Predictions of a model fitted to DFT for materials that may not exist (not calculations):

a-Si–Ta–Zr–B–O–N (28.5 at.% Si, 4.2 at.% Ta, 3.8 at.% Zr, 1.5 at.% B, 31 at.% O and 31 at.% N) | ML-r2SCAN+rVV10 (remark: a learned potential made the glass) | ΔE$_{f}$: -2.0 eV/atom
a-Zr–Y–Si–O (24.6 at.% Zr, 7.6 at.% Y, 2.4 at.% Si and 65.4 at.% O) | ML-r2SCAN+rVV10 (remark: a learned potential made the glass) | ΔE$_{f}$: -3.7 eV/atom
a-WSiSbTe (atomic ratio W:Si:Sb:Te = 19:13:42:26) | ML-r2SCAN+rVV10 (remark: a learned potential made the glass) | ΔE$_{f}$: 0.1 eV/atom
amorphous Zn52In44Mg4 oxide | ML-r2SCAN+rVV10 (remark: a learned potential made the glass) | ΔE$_{f}$: -1.7 eV/atom